Surrogate-model predictions for possibly hypothetical materials (not simulated directly)

1. CaEr2Te4 (Pnma): ML-DFT-HSE06 electronic dielectric constant 7.5